ML estimates for real and hypothetical materials:

According to ML-DFT (r2SCAN), Si₄Co₂PdGa (R3̄m, rhombohedral) has a Debye-averaged speed of sound of 3.35 km/s.
At the ML-r2SCAN+U level, RbCoCrF6 (C2/m) shows a Debye-averaged speed of sound of 2.88 km/s.